{"compound": "La5Rh2In19", "space_group": "P4/mmm", "method": "ML-r2SCAN", "plasma frequency [eV]": 3.55}
{"compound": "YZr2Zn9", "space_group": "Imma", "method": "ML-r2SCAN", "plasma frequency [eV]": 3.41}
{"compound": "Ga10CuLa3", "space_group": "No. 47", "method": "ML-r2SCAN", "plasma frequency [eV]": 3.40}
{"compound": "ScGaO2", "space_group": "No. 166", "method": "ML-r2SCAN", "plasma frequency [eV]": 2.59}
{"compound": "quadruple perovskite Mn7BiO12", "space_group": "No. 12", "method": "ML-r2SCAN+U", "plasma frequency [eV]": 2.19}
{"compound": "PtGa13Mg18Ca4Ba3", "space_group": "No. 123", "method": "ML-r2SCAN", "plasma frequency [eV]": 3.27}
{"compound": "ZnZrHf2", "space_group": "No. 123", "method": "ML-r2SCAN", "plasma frequency [eV]": 3.73}
{"compound": "Rh3TiLa2Ge4", "space_group": "No. 115", "method": "ML-r2SCAN", "plasma frequency [eV]": 3.41}
{"compound": "Li11GeAs5", "space_group": "No. 8", "method": "ML-r2SCAN", "plasma frequency [eV]": 0.74}
{"compound": "Ba5Y5Si2Sn2Pt2", "space_group": "No. 140", "method": "ML-r2SCAN", "plasma frequency [eV]": 1.42}
{"compound": "Au2Ag5Th5", "space_group": "No. 12", "method": "ML-r2SCAN", "plasma frequency [eV]": 2.72}
{"compound": "In3RuMo2", "space_group": "No. 194", "method": "ML-r2SCAN", "plasma frequency [eV]": 3.28}